Surrogate-model predictions

{"formula": "P4/mmm FePt(100) on P63/mcm Zr5Al3C(10-10)", "xc": "ML-r²SCAN+rVV10", "work per unit area to separate the interface into two free surfaces [J m⁻²]": 4.18}